Sc8CdMg3Se16 (P-4m2)
functional: ML-r²SCAN+rVV10
estimated energy gap: 1.35 eV

two-layer Nb3IrS8
functional: ML-r²SCAN+rVV10
remark: this method failed a lab check
separation energy per unit area: 0.354 J m⁻²

NbGe2(10-10) (P6222) deposited on Zr3O(10-11) (R-3c)
functional: ML-r²SCAN+rVV10
remark: this method failed a lab check
work of separation per unit area: 3.67 J m⁻²

NbN(100) contact to 1L Bi2Se3
functional: ML-r²SCAN+rVV10
unrelaxed separation energy per unit area: 1.55 J m⁻²

monolayer WSe2 on Ti(0001)
functional: ML-r²SCAN+rVV10 with HSE06 band edges
remark: this method failed a lab check
Schottky barrier to the conduction band: 0.75 eV

Pt(110) contact to 1L GeS
functional: ML-r²SCAN+rVV10
unrelaxed separation energy per unit area: 3.66 J m⁻²

C6H4CuN5 (P-1)
functional: ML-HSE06, on the structure from r²SCAN
HSE06 electronic dielectric constant: 3.08

CdTbKTe3 (Cmcm)
functional: ML-r²SCAN+rVV10
K0: 22.9 GPa